# Neural-network predictions

hexagonal NbN(10-12)/orthorhombic TlF(001) stack by ML-r²SCAN+rVV10 with HSE06 band edges (remark: this method failed a lab check) => n-type Schottky barrier 0.54 eV
marcasite-type NiSb2(110)/cubic HfO2(110) stack by ML-r²SCAN+rVV10 with HSE06 band edges (remark: this method failed a lab check) => n-type Schottky barrier 2.00 eV
Pnma IrSi(010) on Pnma Mg2SiO4(101) by ML-r²SCAN+rVV10 with HSE06 band edges (remark: this method failed a lab check) => n-type Schottky barrier 3.02 eV
monoclinic Co2Al9(101)/rhombohedral CaPdF6(01-12) stack by ML-r²SCAN+rVV10 with HSE06 band edges (remark: this method failed a lab check) => n-type Schottky barrier 0.97 eV
cubic SrTl(111)/hexagonal CdS(0001)A stack by ML-r²SCAN+rVV10 with HSE06 band edges (remark: this method failed a lab check) => n-type Schottky barrier 0.03 eV
cubic ZrMo2(111)/trigonal La2O3(0001) stack by ML-r²SCAN+rVV10 with HSE06 band edges (remark: this method failed a lab check) => n-type Schottky barrier 1.38 eV
Pnma Ni2Si(101) on P21/c As2Se3(010) by ML-r²SCAN+rVV10 with HSE06 band edges (remark: this method failed a lab check) => n-type Schottky barrier 1.21 eV
P-6m2 MoC(10-10) on I-42m Ag2BaGeS4(001) by ML-r²SCAN+rVV10 with HSE06 band edges (remark: this method failed a lab check) => n-type Schottky barrier 0.95 eV
cubic NiAl(110)/layered LiNbO2(0001) stack by ML-r²SCAN+rVV10 with HSE06 band edges (remark: this method failed a lab check) => n-type Schottky barrier 2.30 eV
Pnma Pt2Ge3(100) on I-42d AgInS2(110) by ML-r²SCAN+rVV10 with HSE06 band edges (remark: this method failed a lab check) => n-type Schottky barrier 0.27 eV
cubic TaN(100)/half-Heusler LiZnP(110) stack by ML-r²SCAN+rVV10 with HSE06 band edges (remark: this method failed a lab check) => n-type Schottky barrier 0.90 eV
Pm-3m LaBe(100) on R-3c Al2O3(0001) by ML-r²SCAN+rVV10 with HSE06 band edges (remark: this method failed a lab check) => n-type Schottky barrier 3.04 eV
Pm-3m Pd3Sn(100) on P21/m TiS3(10-1) by ML-r²SCAN+rVV10 with HSE06 band edges (remark: this method failed a lab check) => n-type Schottky barrier 0.43 eV
tetragonal CuAu(110)/zircon-type YVO4(100) stack by ML-r²SCAN+rVV10 with HSE06 band edges (remark: this method failed a lab check) => n-type Schottky barrier 0.43 eV
trigonal PtSe2(0001)/tetragonal BaCu2O2(100) stack by ML-r²SCAN+rVV10 with HSE06 band edges (remark: this method failed a lab check) => n-type Schottky barrier 1.80 eV
P-3m1 TiSe2(0001) on R-3m RbLaS2(10-14), fit 2 by ML-r²SCAN+rVV10 with HSE06 band edges (remark: this method failed a lab check) => n-type Schottky barrier 2.87 eV